Predictions of a model fitted to DFT for materials that may not exist (not simulated directly):

Crystal	Functional	Remark	low-frequency dielectric constant
a-Si0.78Ca0.22O0.136N1.096	ML-DFT (r2SCAN)	a learned potential made the glass	10.2
a-Sr0.45Sn0.31Ti0.24O0.943N0.404	ML-DFT (r2SCAN)	a learned potential made the glass	16.5
a-(HfO2)0.725(Ta2O5)0.099(ZrO2)0.176	ML-DFT (r2SCAN)	a learned potential made the glass	20.1
amorphous Ge50As14Se36	ML-DFT (r2SCAN)	a learned potential made the glass	20.2
amorphous Ga54Ni27Sn19 oxide	ML-DFT (r2SCAN)	a learned potential made the glass	12.6
amorphous In55Ga35Sn10 oxide	ML-DFT (r2SCAN)	a learned potential made the glass	14.6
a-(SiO2)0.772(CaO)0.106(B2O3)0.058(ZnO)0.063	ML-DFT (r2SCAN)	a learned potential made the glass	4.98
amorphous Ta92Pb8 oxide	ML-DFT (r2SCAN)	a learned potential made the glass	19.7